Estimated by a model fitted to DFT

crystal, space group, case, theory, binding energy (positive if they attract) (Fermi level at the valence band's top) [eV]
wurtzite BeO, "P63mc, #186", V_O–Li_i complex, surrogate HSE06, -1.26